Compound & Space group & Theory & Average elastic wave velocity v_m [km/s] \\
\hline
Fe4AlC2As & P-6m2 & ML-r²SCAN & 4.10 \\
TiFeIrGa & F-43m & ML-r²SCAN & 3.68 \\